Surrogate-model predictions

YSi2(11-20) (P6/mmm)/PbI2(0001) (P63mc) [4H polytype] interface by ML-r²SCAN+rVV10 (remark: this method failed a lab check: work of separation) => work of interfacial separation 0.34 J m⁻²